These calculated values have been blurred a little, so none is exact

According to approximate HSE06, a B_C substitution next to B on the Si site in 3C-SiC (space group F-43m) has a pair binding energy at total charge -1 of 0.63 eV.
At the approximate HSE06 level, a nearest-neighbor pair of a Li interstitial and S in place of one O atom in quartz (SiO2) (space group P3221) (remark: S_O–Li_i(+1) is lower with its parts further apart; S_O(+2) may not be converged; the host may rearrange around S_O(+2)) shows a binding energy for E_F pinned at the valence band's top of -2.08 eV.
According to approximate HSE06, Nb at a site normally held by W and a vacancy on the W sublattice on neighbouring sites in bulk 2H-WS2 has a binding energy, neutral complex from neutral partners of 0.94 eV.
At the approximate HSE06 level, a complex of Lu in place of one Hf atom and substitutional Zr on the Hf sublattice in monoclinic HfO2 (space group P21/c) shows a binding energy (positive if they attract) (Lu_Hf(-1) + Zr_Hf(0) → Lu_Hf–Zr_Hf(-1)) of -0.26 eV.
According to approximate HSE06, a complex of a B atom occupying a N site and Si at a B site in h-BN (space group P63/mmc) has a binding energy (positive if they attract) (B_N(-1) + Si_B(0) → B_N–Si_B(-1)) of 2.29 eV.
At the approximate HSE06 level, the Ge_Ga-Ge_Ga complex in β-Ga2O3 (space group C2/m) shows a Fermi-level-dependent binding energy at the conduction band's bottom of -0.52 eV.
According to approximate HSE06, the Li_Zn-Li_Zn complex in wurtzite ZnO (remark: a level of Li_Zn(0) may be missing; Li_Zn probably holds its hole too weakly here) has a binding energy (positive if they attract) (between neutral defects) of 0.39 eV.
At the approximate HSE06 level, Si on Ga's site next to Sn on Ga's site in wurtzite GaN (space group P63mc) shows a pair binding energy at total charge +2 of -0.61 eV.
According to approximate HSE06, the N_Te-P_Te complex in ZnTe (space group F-43m) (remark: the host may rearrange around N_Te–P_Te(+2)) has an energy gain upon N_Te(-1) + P_Te(-1) + 4 h⁺ → N_Te–P_Te(+2) of 1.66 eV.
According to approximate HSE06, the Zn_Si-Fe_i complex in diamond cubic Si (space group Fd-3m) has a binding energy (positive if they attract) (between neutral defects) of 1.88 eV.
According to approximate HSE06, C on O's site next to Ti on Zr's site in monoclinic ZrO2 (space group P21/c) has a complex binding energy, C_O(+2) + Ti_Zr(0) → C_O–Ti_Zr(+2) of 1.63 eV.
According to approximate HSE06, the first-neighbour pair formed by the V_O defect and Al on the Si sublattice in hafnon, HfSiO4 has a binding energy (positive if they attract) (Al_Si(-1) + v_O(+2) → Al_Si–v_O(+1)) of 1 eV.
According to approximate HSE06, a single Al atom replacing Ge with one H atom in an interstitial position as its nearest neighbour in hexagonal GeO2 has an energy gain upon Al_Ge(-1) + H_i(+1) → Al_Ge–H_i(0) of 1.2 eV.
At the approximate HSE06 level, a nearest-neighbor pair of a V_Al vacancy and a Si_Al substitution in zinc-blende AlAs (remark: Si_Al–v_Al can rearrange into a lower defect; v_Al can rearrange into a lower defect) shows a reaction energy gain for Si_Al(+1) + v_Al(0) → Si_Al–v_Al(+1) of 0.38 eV.
According to approximate HSE06, the B_Si-C_N complex in beta-Si3N4 has a binding energy associated with B_Si(0) + C_N(+1) → B_Si–C_N(+1) of 1.04 eV.
According to approximate HSE06, Ga on Hf's site next to N on O's site in HfZrO4 (space group Pc) (an ordered alloy) has a binding energy (positive if they attract) (Ga_Hf(-1) + N_O(-1) → Ga_Hf–N_O(-2)) of -0.27 eV.